Estimated by a model fitted to DFT

* I4/mcm Mo5Ge3(110) on I-4 Ti3Ge(110): ML-estimated r2SCAN+rVV10 work per unit area to separate the interface into two free surfaces 3.9 J m-2
* Cr<sub>3</sub>C(011) [Pnma]/Nb<sub>2</sub>GaC(0001) [P6<sub>3</sub>/mmc] stack: ML-estimated r2SCAN+rVV10 work per unit area to separate the interface into two free surfaces 5.2 J m-2
* HfC(100) [Fm-3m]/Sr<sub>3</sub>SiO(010) [Pnma] stack: ML-estimated r2SCAN+rVV10 (remark: this method failed a lab check: work of separation) work per unit area to separate the interface into two free surfaces 1.24 J m-2
* TaN(100) [Fm-3m]/BiVO<sub>4</sub>(010) [C2/c] stack: ML-estimated r2SCAN+rVV10 (remark: this method failed a lab check: work of separation) work per unit area to separate the interface into two free surfaces 2.31 J m-2
* PdSi(011) [Pnma]/Lu(10-10) [P6<sub>3</sub>/mmc] stack: ML-estimated r2SCAN+rVV10 work per unit area to separate the interface into two free surfaces 4.11 J m-2
* KBr(110)–CuZn(110) interface: ML-estimated r2SCAN+rVV10 (remark: this method failed a lab check: a work of adhesion's change between two substrates) reversible work per unit area to separate the interface into two free surfaces 0.37 J m-2
* MgSiAs<sub>2</sub>(101) [I-42d]/AgAlO<sub>2</sub>(10-10) [P6<sub>3</sub>/mmc] stack: ML-estimated r2SCAN+rVV10 work per unit area to separate the interface into two free surfaces 1.17 J m-2
* BiVO<sub>4</sub>(010) [Pbcn]/Ba<sub>2</sub>OTe(001) [P4/nmm] stack: ML-estimated r2SCAN+rVV10 work per unit area to separate the interface into two free surfaces 0.76 J m-2
* NaCl(110)–Sn(100) interface: ML-estimated r2SCAN+rVV10 (remark: this method failed a lab check: a work of adhesion's change between two substrates) reversible work per unit area to separate the interface into two free surfaces 0.3 J m-2
* Pa-3 PdSb2(110) on Fm-3m La(111): ML-estimated r2SCAN+rVV10 work per unit area to separate the interface into two free surfaces 2.7 J m-2
* CuAu<sub>3</sub>(110) [Pm-3m]/ZrGe<sub>2</sub>(021) [Cmcm] stack: ML-estimated r2SCAN+rVV10 work per unit area to separate the interface into two free surfaces 2.15 J m-2
* Nb<sub>4</sub>O<sub>5</sub>(201) [P4<sub>2</sub>/nmc]/MgBr<sub>2</sub>(0001) [P-3m1] stack: ML-estimated r2SCAN+rVV10 (remark: this method failed a lab check: work of separation) work per unit area to separate the interface into two free surfaces 0.39 J m-2
* ScAs(100) [Fm-3m]/LaMg<sub>3</sub>(111) [Fm-3m] stack: ML-estimated r2SCAN+rVV10 work per unit area to separate the interface into two free surfaces 1.37 J m-2
* I4/mmm VNi3(101) on Fm-3m Li2S(111): ML-estimated r2SCAN+rVV10 (remark: this method failed a lab check: work of separation) work per unit area to separate the interface into two free surfaces 1.29 J m-2
* Nb<sub>6</sub>C<sub>5</sub>(11-1) [C2/m]/Cu<sub>2</sub>HgSiTe<sub>4</sub>(103) [I-42m] stack: ML-estimated r2SCAN+rVV10 (remark: this method failed a lab check: work of separation) work per unit area to separate the interface into two free surfaces 2.43 J m-2
* Sn(100) [I4<sub>1</sub>/amd]/YMg(110) [Pm-3m] stack: ML-estimated r2SCAN+rVV10 work per unit area to separate the interface into two free surfaces 2.08 J m-2
* V<sub>2</sub>GaC(0001) [P6<sub>3</sub>/mmc]/NbAs<sub>2</sub>(10-1) [C2/m] stack: ML-estimated r2SCAN+rVV10 work per unit area to separate the interface into two free surfaces 3.35 J m-2
* Pm-3m TiTc(110) on P6/mmm NbAu2(10-10): ML-estimated r2SCAN+rVV10 work per unit area to separate the interface into two free surfaces 4.72 J m-2
* NiAl(110) on AlPO4(10−12) (berlinite structure): ML-estimated r2SCAN+rVV10 (remark: this method failed a lab check: a work of adhesion's change between two substrates) reversible work per unit area to separate the interface into two free surfaces 0.73 J m-2
* BaCeO<sub>3</sub>(010) [Pnma]/PdS<sub>2</sub>(001) [Pbca] stack: ML-estimated r2SCAN+rVV10 work per unit area to separate the interface into two free surfaces 0.72 J m-2
* ScTaO<sub>4</sub>(010) [P2/c]/BeSiN<sub>2</sub>(010) [Pna2<sub>1</sub>] stack: ML-estimated r2SCAN+rVV10 work per unit area to separate the interface into two free surfaces 2.59 J m-2
* Pb(111) [Fm-3m]/ScPd<sub>3</sub>(111) [Pm-3m] stack: ML-estimated r2SCAN+rVV10 work per unit area to separate the interface into two free surfaces 2.12 J m-2
* FePt(101) [P4/mmm]/InSb(111)A [F-43m] stack: ML-estimated r2SCAN+rVV10 (remark: this method failed a lab check: work of separation) work per unit area to separate the interface into two free surfaces 2.04 J m-2
* CuAl<sub>2</sub>(110) [I4/mcm]/Ta<sub>2</sub>Ni(110) [I4/mcm] stack: ML-estimated r2SCAN+rVV10 work per unit area to separate the interface into two free surfaces 4.76 J m-2
* Zn(0001) [P6<sub>3</sub>/mmc]/ZrTe(10-10) [P-6m2] stack: ML-estimated r2SCAN+rVV10 work per unit area to separate the interface into two free surfaces 0.58 J m-2
* Cu<sub>3</sub>Au(100) [Pm-3m]/Cu(111) [Fm-3m] stack: ML-estimated r2SCAN+rVV10 work per unit area to separate the interface into two free surfaces 3.57 J m-2
* PtGe(011) [Pnma]/Co(0001) [P6<sub>3</sub>/mmc] stack: ML-estimated r2SCAN+rVV10 work per unit area to separate the interface into two free surfaces 2.7 J m-2
* Ti<sub>3</sub>AlC<sub>2</sub>(0001) [P6<sub>3</sub>/mmc]/RuGa<sub>2</sub>(001) [Fddd] stack: ML-estimated r2SCAN+rVV10 (remark: this method failed a lab check: work of separation) work per unit area to separate the interface into two free surfaces 4.4 J m-2
* LaAlO<sub>3</sub>(110) [Pm-3m]/YScO<sub>3</sub>(100) [Pnma] stack: ML-estimated r2SCAN+rVV10 work per unit area to separate the interface into two free surfaces 3.35 J m-2
* HfC(001)–Sc(0001) interface: ML-estimated r2SCAN+rVV10 (remark: this method has passed no lab check, and failed one on pairs that react) reversible work per unit area to separate the interface into two free surfaces 2.81 J m-2
* LaAsTe(101) [Pnma]/BN(0001) [P6<sub>3</sub>/mmc] stack: ML-estimated r2SCAN+rVV10 work per unit area to separate the interface into two free surfaces 0.27 J m-2
* Ir(111) [Fm-3m]/PdSb<sub>2</sub>(111) [Pa-3] stack: ML-estimated r2SCAN+rVV10 work per unit area to separate the interface into two free surfaces 2.91 J m-2